{"compound": "ScZn2Al3", "space_group": "C2/m", "method": "ML-r2SCAN", "ωp,min [eV]": 4.1}
{"compound": "Ca2PtRh3", "space_group": "R-3m, rhombohedral", "method": "ML-r2SCAN", "ωp,min [eV]": 3.8}
{"compound": "CaPd2SnSb", "space_group": "P4/nmm, tetragonal", "method": "ML-r2SCAN", "ωp,min [eV]": 4.8}
{"compound": "U2Ag3PdGa4", "space_group": "P-4m2, tetragonal", "method": "ML-r2SCAN", "ωp,min [eV]": 2.4}